{"compound": "wurtzite NiO", "system": "neutral vacancy on the nickel sublattice (V_Ni), at the Ni-rich extreme", "method": "ML-r²SCAN", "formation energy [eV]": 2.4}
{"compound": "ZrNi₉In₂", "space_group": "R3̄m", "method": "ML-r²SCAN", "plasma frequency [eV]": 3.0}
{"compound": "HfSc₄₅In₇Ga₁₄", "space_group": "Ibam", "method": "ML-r²SCAN", "predicted band gap [eV]": 0.0}
{"compound": "Sn(NO₃)₂", "space_group": "P3̄m1", "method": "ML-r2SCAN+rVV10", "remark": "without LO-TO splitting", "highest zone-center phonon [cm⁻¹]": 1494}
{"compound": "Sc6Ti20IrZn27", "space_group": "Fm-3m", "system": "neutral Zn vacancy, Zn-rich", "method": "ML-r²SCAN", "formation energy [eV]": 1.3}
{"compound": "crystalline SnW on amorphous Al2O3", "method": "ML-r²SCAN", "remark": "a learned potential made the glass", "unrelaxed work of separation [J/m²]": 0.6}
{"compound": "La₅BiSb₁₁P", "space_group": "Pmmn", "method": "ML-r2SCAN+rVV10", "plasma frequency [eV]": 4.2}
{"compound": "Mg₂IrSb", "space_group": "P6₃/mmc", "method": "ML-r²SCAN", "formation energy [eV per atom]": -0.4}
{"compound": "film of Hf₂Si on AlN(0001̄)", "method": "ML-r2SCAN with HSE06 band edges", "remark": "this method failed a lab check", "electron barrier [eV]": 2.0}
{"compound": "KAl₅S₈", "space_group": "C2/m", "system": "potassium on the aluminum site (K_Al), at the defect's most favorable μ limit", "method": "ML-r2SCAN+rVV10 with HSE06 band edges", "remark": "further charges may be stable", "formation energy with Fermi level in mid gap [eV]": 2.5}
{"compound": "Mg₂FeCrO₅", "space_group": "Pnma", "method": "ML-r2SCAN+U", "formation energy [eV per atom]": -2.5}
{"compound": "BaLaCo₄P₄ (101) surface", "space_group": "P4/mmm", "method": "ML-r²SCAN", "surface energy [J/m²]": 1.2}
{"compound": "amorphous HfLaYON (27.2 at.% Hf, 7.3 at.% La, 6.1 at.% Y, 29.1 at.% O and 30.3 at.% N)", "method": "ML-r²SCAN", "remark": "a learned potential made the glass", "static dielectric constant": 24}
{"compound": "TiCoRuSi", "space_group": "F-43m", "system": "(111) surface", "method": "ML-r²SCAN", "work function [eV]": 3.7}
{"compound": "Ag₂HfF₆ (111̄) surface", "space_group": "C2/c", "method": "ML-r2SCAN+rVV10", "surface energy [J/m²]": 0.6}
{"compound": "H₁₂C₂₀Br₂O₅ (110) surface", "space_group": "C2", "method": "ML-r²SCAN", "surface energy [J/m²]": 0.0}
{"compound": "Cu(111) [Fm3̄m]/KO(010) [Cmce] stack", "method": "ML-r2SCAN+rVV10", "remark": "this method failed a lab check", "work of separation [J/m²]": 0.5}
{"compound": "SrCa2AsP", "space_group": "I4mm", "method": "ML-r²SCAN", "remark": "without LO-TO splitting", "highest zone-center phonon [cm⁻¹]": 282}
{"compound": "Zr₂Si₃TeAs₃P₄S₁₃", "space_group": "P6̄", "system": "temperature: 300", "method": "ML-r2SCAN+rVV10", "mean lattice thermal conductivity with one isotope of each element at 300 K by the Boltzmann equation in r2SCAN [W/(m K)]": 2.4}
{"compound": "La₃TaO₇(110) [Cmcm]/AgTcO₄(101) [I4₁/a] stack", "method": "ML-r2SCAN+rVV10", "remark": "this method failed a lab check", "work of separation [J/m²]": 1.2}
{"compound": "RbAgBi₂Br₈", "space_group": "R3̄", "method": "ML-r2SCAN+rVV10", "predicted band gap [eV]": 2.6}
{"compound": "film of MoIr on In₂AsP(001)", "method": "ML-r²SCAN", "interface energy [J/m²]": 1.0}
{"compound": "Ru2HfSi", "space_group": "Fm-3m", "method": "ML-r²SCAN", "hole mass [m_e]": 0.18}
{"compound": "RbCeHgO₃ (001) surface", "space_group": "P1̄", "method": "ML-r2SCAN+rVV10", "surface energy [J/m²]": 0.4}